At the ML-r2SCAN meta-GGA level, SiO2/HfO2 (amorphous, oxide dipole layer with Sn/C = 75/25) (remark: a learned potential made the glass; this method failed a lab check; the HfO2 is largely crystalline) shows a threshold-voltage change (ΔVTH) of -0.082 V.
According to ML-r2SCAN meta-GGA, SiO2/HfO2 (amorphous, oxide dipole layer with Dy/Sn = 75/25) (remark: a learned potential made the glass; this method failed a lab check; the HfO2 is largely crystalline) has a threshold-voltage change (ΔVTH) of -0.311 V.
At the ML-r2SCAN meta-GGA level, SiO2/HfO2 (amorphous, oxide dipole layer with Pb/Eu = 75/25) (remark: a learned potential made the glass; this method failed a lab check; the HfO2 is largely crystalline) shows a threshold-voltage change (ΔVTH) of -0.800 V.
At the ML-r2SCAN meta-GGA level, SiO2/HfO2 (amorphous, oxide dipole layer with Mo/Ag = 75/25) (remark: a learned potential made the glass; this method failed a lab check; the HfO2 is largely crystalline) shows a threshold-voltage change (ΔVTH) of -0.510 V.
At the ML-r2SCAN meta-GGA level, SiO2/HfO2 (amorphous, oxide dipole layer with Sn/Sm = 75/25) (remark: a learned potential made the glass; this method failed a lab check; the HfO2 is largely crystalline) shows a threshold-voltage change (ΔVTH) of -0.137 V.
According to ML-r2SCAN meta-GGA, an amorphous SiO2/HfO2 gate stack with NdO_x dipole layer (remark: a learned potential made the glass; this method failed a lab check; the HfO2 is largely crystalline) has a threshold-voltage change (ΔVTH) of -0.574 V.
According to ML-r2SCAN meta-GGA, SiO2/HfO2 (amorphous, oxide dipole layer with Al/V = 50/50) (remark: a learned potential made the glass; this method failed a lab check; the HfO2 is largely crystalline) has a threshold-voltage change (ΔVTH) of 0.029 V.
According to ML-r2SCAN meta-GGA, SiO2/HfO2 (amorphous, oxide dipole layer with Ag/V = 50/50) (remark: a learned potential made the glass; this method failed a lab check; the HfO2 is largely crystalline) has a threshold-voltage change (ΔVTH) of -0.616 V.
According to ML-r2SCAN meta-GGA, SiO2/HfO2 (amorphous, oxide dipole layer with Ca/Th = 50/50) (remark: a learned potential made the glass; this method failed a lab check; the HfO2 is largely crystalline) has a threshold-voltage change (ΔVTH) of -0.644 V.
At the ML-r2SCAN meta-GGA level, amorphous SiO2/HfO2 with an oxide layer of 75% In and 25% Be (remark: a learned potential made the glass; this method failed a lab check; the HfO2 is largely crystalline) shows a threshold-voltage change (ΔVTH) of -0.110 V.
According to ML-r2SCAN meta-GGA, SiO2/HfO2 (amorphous, oxide dipole layer with Sn/P = 75/25) (remark: a learned potential made the glass; this method failed a lab check; the HfO2 is largely crystalline) has a threshold-voltage change (ΔVTH) of -0.159 V.
At the ML-r2SCAN meta-GGA level, SiO2/HfO2 (amorphous, oxide dipole layer with Dy/Hg = 75/25) (remark: a learned potential made the glass; this method failed a lab check; the HfO2 is largely crystalline) shows a threshold-voltage change (ΔVTH) of -0.661 V.
According to ML-r2SCAN meta-GGA, SiO2/HfO2 (amorphous, oxide dipole layer with Tb/Gd = 75/25) (remark: a learned potential made the glass; this method failed a lab check; the HfO2 is largely crystalline) has a threshold-voltage change (ΔVTH) of -0.423 V.
At the ML-r2SCAN meta-GGA level, SiO2/HfO2 (amorphous, oxide dipole layer with Al/Ge = 50/50) (remark: a learned potential made the glass; this method failed a lab check; the HfO2 is largely crystalline) shows a threshold-voltage change (ΔVTH) of 0.121 V.
According to ML-r2SCAN meta-GGA, SiO2/HfO2 (amorphous, oxide dipole layer with In/Ca = 75/25) (remark: a learned potential made the glass; this method failed a lab check; the HfO2 is largely crystalline) has a threshold-voltage change (ΔVTH) of -0.399 V.
According to ML-r2SCAN meta-GGA, SiO2/HfO2 (amorphous, oxide dipole layer with Sc/Ce = 75/25) (remark: a learned potential made the glass; this method failed a lab check; the HfO2 is largely crystalline) has a threshold-voltage change (ΔVTH) of -0.304 V.
According to ML-r2SCAN meta-GGA, SiO2/HfO2 (amorphous, oxide dipole layer with Te/Tc = 75/25) (remark: a learned potential made the glass; this method failed a lab check; the HfO2 is largely crystalline) has a threshold-voltage change (ΔVTH) of -0.667 V.
At the ML-r2SCAN meta-GGA level, SiO2/HfO2 (amorphous, oxide dipole layer with Nb/Pm = 75/25) (remark: a learned potential made the glass; this method failed a lab check; the HfO2 is largely crystalline) shows a threshold-voltage change (ΔVTH) of -0.231 V.
At the ML-r2SCAN meta-GGA level, the amorphous SiO2/HfO2 interface with 3.6×10¹⁴ neodymium atoms per cm² added as an oxide layer (remark: a learned potential made the glass; this method failed a lab check; the HfO2 is largely crystalline) shows a threshold-voltage change (ΔVTH) of -0.574 V.
According to ML-r2SCAN meta-GGA, SiO2/HfO2 (amorphous, oxide dipole layer with La/Ra = 50/50) (remark: a learned potential made the glass; this method failed a lab check; the HfO2 is largely crystalline) has a threshold-voltage change (ΔVTH) of -0.917 V.
At the ML-r2SCAN meta-GGA level, SiO2/HfO2 (amorphous, oxide dipole layer with Li/Be = 50/50) (remark: a learned potential made the glass; this method failed a lab check; the HfO2 is largely crystalline) shows a threshold-voltage change (ΔVTH) of -0.456 V.
According to ML-r2SCAN meta-GGA, SiO2/HfO2 (amorphous, oxide dipole layer with Sm/Hg = 75/25) (remark: a learned potential made the glass; this method failed a lab check; the HfO2 is largely crystalline) has a threshold-voltage change (ΔVTH) of -0.720 V.
According to ML-r2SCAN meta-GGA, amorphous SiO2/HfO2 with an oxide layer of 75% Po and 25% Sr (remark: a learned potential made the glass; this method failed a lab check; the HfO2 is largely crystalline) has a threshold-voltage change (ΔVTH) of -0.943 V.
According to ML-r2SCAN meta-GGA, SiO2/HfO2 (amorphous, oxide dipole layer with Al/Pb = 75/25) (remark: a learned potential made the glass; this method failed a lab check; the HfO2 is largely crystalline) has a threshold-voltage change (ΔVTH) of -0.209 V.
According to ML-r2SCAN meta-GGA, amorphous SiO2/HfO2 with an oxide layer of 50% Ra and 50% V (remark: a learned potential made the glass; this method failed a lab check; the HfO2 is largely crystalline) has a threshold-voltage change (ΔVTH) of -0.764 V.
At the ML-r2SCAN meta-GGA level, an amorphous SiO2/HfO2 gate stack with SmO_x dipole layer (remark: a learned potential made the glass; this method failed a lab check; the HfO2 is largely crystalline) shows a threshold-voltage change (ΔVTH) of -0.492 V.
According to ML-r2SCAN meta-GGA, SiO2/HfO2 (amorphous, oxide dipole layer with Li/Zr = 75/25) (remark: a learned potential made the glass; this method failed a lab check; the HfO2 is largely crystalline) has a threshold-voltage change (ΔVTH) of -0.739 V.
At the ML-r2SCAN meta-GGA level, SiO2/HfO2 (amorphous, oxide dipole layer with Lu/Sn = 75/25) (remark: a learned potential made the glass; this method failed a lab check; the HfO2 is largely crystalline) shows a threshold-voltage change (ΔVTH) of -0.201 V.
According to ML-r2SCAN meta-GGA, the amorphous SiO2/HfO2 interface with 3.6×10¹⁴ titanium atoms per cm² added as an oxide layer (remark: a learned potential made the glass; this method failed a lab check; the HfO2 is largely crystalline) has a threshold-voltage change (ΔVTH) of -0.090 V.
At the ML-r2SCAN meta-GGA level, amorphous SiO2/HfO2 with an oxide layer of 75% Mg and 25% Gd (remark: a learned potential made the glass; this method failed a lab check; the HfO2 is largely crystalline) shows a threshold-voltage change (ΔVTH) of -0.375 V.
At the ML-r2SCAN meta-GGA level, SiO2/HfO2 (amorphous, oxide dipole layer with Bi/Nb = 75/25) (remark: a learned potential made the glass; this method failed a lab check; the HfO2 is largely crystalline) shows a threshold-voltage change (ΔVTH) of -0.576 V.
According to ML-r2SCAN meta-GGA, SiO2/HfO2 (amorphous, oxide dipole layer with Lu/Sc = 50/50) (remark: a learned potential made the glass; this method failed a lab check; the HfO2 is largely crystalline) has a threshold-voltage change (ΔVTH) of -0.188 V.